formula & space group & functional & ε$_{ionic}$ \\
\hline
MnTl2Se4 & I-4 & ML-r2SCAN and PBEsol+U & 5.5 \\